# Predictions of a model fitted to DFT for real and hypothetical materials

Calculations on cubic YH2(110) on C-type Lu2Si2O7(110) with ML-r2SCAN+rVV10 with HSE06 band edges (remark: this method failed a lab check) yield an electron barrier of 1.24 eV.

With ML-r2SCAN+rVV10 with HSE06 band edges, we obtain for P-6m2 NbN(10-11) on P63mc ZnO(11-20) (remark: this method failed a lab check) an electron barrier of -0.13 eV.

Calculations on body-centered cubic V(110) on triclinic HfZrO4(101) [baddeleyite (-101)] with ML-r2SCAN+rVV10 with HSE06 band edges (remark: this method failed a lab check) yield an electron barrier of 1.00 eV.

Calculations on Cmcm CaTi2O4(001) on R-3m GeSb2Te4(0001) with ML-r2SCAN+rVV10 with HSE06 band edges (remark: this method failed a lab check) yield an electron barrier of -0.26 eV.

Calculations on P-3m1 PtSe2(0001) on I41/amd NbBO4(110) with ML-r2SCAN+rVV10 with HSE06 band edges (remark: this method failed a lab check) yield an electron barrier of 0.51 eV.

With ML-r2SCAN+rVV10 with HSE06 band edges, we obtain for orthorhombic LaRh(010) on SnSe(100) (Pnma) (remark: this method failed a lab check) an electron barrier of 0.10 eV.

With ML-r2SCAN+rVV10 with HSE06 band edges, we obtain for hexagonal Ho(0001) on orthorhombic Sb2S3(100) (remark: this method failed a lab check; 4f levels left out) an electron barrier of 0.57 eV.

With ML-r2SCAN+rVV10 with HSE06 band edges, we obtain for α-Ti3AlC2(0001) on monoclinic Al2O3(100) (remark: this method failed a lab check) an electron barrier of 1.36 eV.

Calculations on tetragonal TiAlN2(001) [rock salt (100)] on monoclinic TaON(100) with ML-r2SCAN+rVV10 with HSE06 band edges (remark: this method failed a lab check) yield an electron barrier of 0.44 eV.

Calculations on Fm-3m Ag(111) on Ia-3 Y2O3(110) with ML-r2SCAN+rVV10 with HSE06 band edges (remark: this method failed a lab check) yield an electron barrier of 2.57 eV.

With ML-r2SCAN+rVV10 with HSE06 band edges, we obtain for monoclinic MoTe2(001) on orthorhombic GeS(100), fit 2 (remark: this method failed a lab check) an electron barrier of 1.29 eV.

Calculations on P6/mmm YCu5(10-10) on I-42d CuInTe2(110) with ML-r2SCAN+rVV10 with HSE06 band edges (remark: this method failed a lab check) yield an electron barrier of 0.26 eV.

Calculations on fcc Cu(100) on tetragonal NdOBr(001) with ML-r2SCAN+rVV10 with HSE06 band edges (remark: this method failed a lab check; 4f levels left out) yield an electron barrier of 1.58 eV.

With ML-r2SCAN+rVV10 with HSE06 band edges, we obtain for bct In(110) on cubic SrO(100) (remark: this method failed a lab check) an electron barrier of 1.74 eV.

With ML-r2SCAN+rVV10 with HSE06 band edges, we obtain for body-centered cubic Nb(110) on cubic ScNiBi(110) (remark: this method failed a lab check) an electron barrier of 0.17 eV.

With ML-r2SCAN+rVV10 with HSE06 band edges, we obtain for orthorhombic AuSn4(010) on orthorhombic BiTaO4(010) (remark: this method failed a lab check) an electron barrier of 1.55 eV.

With ML-r2SCAN+rVV10 with HSE06 band edges, we obtain for hexagonal C(0001) on hexagonal AlN(11-20) (remark: this method failed a lab check) an electron barrier of 3.52 eV.

With ML-r2SCAN+rVV10 with HSE06 band edges, we obtain for tetragonal TaTe4(110) on cubic RuSi(100) (remark: this method failed a lab check) an electron barrier of 0.49 eV.

With ML-r2SCAN+rVV10 with HSE06 band edges, we obtain for hexagonal SrPd5(10-10) on orthorhombic LaLuO3(100) (remark: this method failed a lab check) an electron barrier of 3.74 eV.

Calculations on cubic Sr3SnO(111) on tetragonal PbF4(001) with ML-r2SCAN+rVV10 with HSE06 band edges (remark: this method failed a lab check) yield an electron barrier of -0.12 eV.

With ML-r2SCAN+rVV10 with HSE06 band edges, we obtain for Fm-3m ScSe(100) on F-43m BP(110) (remark: this method failed a lab check) an electron barrier of 1.37 eV.

Calculations on hexagonal CrSb(0001) on tetragonal Zn3P2(001) with ML-r2SCAN+rVV10 with HSE06 band edges (remark: this method failed a lab check) yield an electron barrier of 0.84 eV.

With ML-r2SCAN+rVV10 with HSE06 band edges, we obtain for orthorhombic SrSn(010) on SiO2(101) (P41212) (remark: this method failed a lab check) an electron barrier of 2.39 eV.

Calculations on Cmcm HfGe2(021) on P-4m2 AlInP2(112) [zincblende (110)] with ML-r2SCAN+rVV10 with HSE06 band edges (remark: this method failed a lab check) yield an electron barrier of 0.85 eV.